Estimates, from a fitted model

Columns: ML-estimated enthalpy of formation from the elements [eV per atom]; ML-estimated bulk modulus [GPa]; ML-estimated thermal conductivity k [W/(m K)]; ML-estimated average volume per atom [Å³]; ML-estimated highest phonon frequency [meV]
InLaNi4 -0.38 121 15 15.58 33.0
PbS2 -0.36 56 1.5 23.6 58.4
SrAs2O6 -2.05 114 7.3 12.37 93.3
Ho2Ga -0.56 62 5.6 25.4 22.5
orthorhombic NH4BrO4 (Pnma) -0.30 13.4 1.3 11.46 438
BaCI3 -0.99 17.7 0.60 37.0 97.9
Y2O2C2 -2.33 115 7.3 14.39 212
KRbLaPrF8 -3.98 57 1.9 16.32 51.4
Ba3Y4O9 -3.56 109 1.9 16.89 81.8
Sc2Ag2Sb2S7 -0.98 56 0.79 21.6 42.3
CaPd3 -0.54 122 47 17.01 27.0
HNO2 -0.35 12.4 2.2 11.14 382
Al9Ni13 -0.56 161 37 11.92 47.2
orthorhombic AgBr2N (Fddd) -0.02 17.0 0.59 26.0 108
Ca2PBr -1.83 38.6 2.7 27.1 33.9
Ti0.92K0.08H1.5 -0.45 108 15 8.82 175
BiSCl0.41Br0.59 -0.64 28.8 0.76 26.0 38.2
LaNdO3 -3.74 132 2.2 16.03 69.1
CoGe2 -0.14 143 33 14.39 33.9
LaSeBr -2.32 44.7 1.0 29.6 25.3
Mg2BiNbO6 -2.54 113 1.8 12.31 102
Ga3Hg2I16K3 -0.81 11.6 0.37 41.7 28.3
C3O6As4I6 -0.56 11.9 1.6 25.9 183
Cu3V4O12F2 -2.03 65 2.0 12.29 131